# Neural-network predictions for known or invented materials

According to ML-HSE06 + spin-orbit coupling, the AlxGa1−xSb (x = 0.375)/Zn0.5Mg0.5S0.5Se0.5 heterojunction, (001) orientation, at the in-plane lattice constant of GaAs (remark: this method failed a lab check) has an electron barrier from Al0.375Ga0.625Sb into Zn0.5Mg0.5S0.5Se0.5 of 0.10 eV.

At the ML-r²SCAN+rVV10 level, P-3m1 TiSe2(0001) on Pm-3m PbTiO3(100), fit 2 (remark: this method failed a lab check) shows a work of separation of 0.43 J/m2.

According to ML-HSE06, ordered MgSe0.5S0.5 in P-4m2, tetragonal has a predicted band gap of 3.85 eV.

At the ML-r²SCAN with HSE06 band edges level, Si (001) covered by NiZn (remark: this method failed a lab check) shows an electron injection barrier of 0.48 eV.